Rough figures, taken from calculations and perturbed at random.

Based on approximate r2SCAN meta-GGA, the segregation energy from bulk Si for the Si₀.₇₅Ge₀.₂₅/Si(110) heterostructure with an interfacial Ge or Si atom replaced by C (sheet concentration of 1.19×10¹⁴ atoms/cm²) (remark: the alloy is an ordered stand-in) is estimated at about 0.0 eV.
The energy to transfer the dopant from the Si₀.₅Ge₀.₅ interior to the interface that approximate r2SCAN meta-GGA assigns to the Si₀.₅Ge₀.₅/Si(110) heterostructure with an interfacial Ge or Si atom replaced by In (sheet concentration of 0.6×10¹⁴ atoms/cm²) (remark: the alloy is an ordered stand-in) is 0.0 eV.
Result for B replacing Ga at the interface between InAs and the GaSb(001) substrate (sheet concentration of 1.33×10¹⁴ atoms/cm²), approximate r2SCAN meta-GGA level, energy to transfer the dopant from the GaSb interior to the interface: about 0.06 eV.
In approximate r2SCAN meta-GGA, the energy to transfer the dopant from the In₀.₅Al₀.₅As interior to the interface associated with interfacial S occupying As or P lattice sites in the In₀.₅Al₀.₅As/InP(001) heterostructure (sheet concentration of 1.43×10¹⁴ atoms/cm²) is about 0.0 eV.
